A fitted model's guesses for possibly hypothetical materials (not calculations):

With ML-r2SCAN, we obtain for MoRuSn in Pnma an imaginary part of the interband dielectric function at 3 eV of 22.4.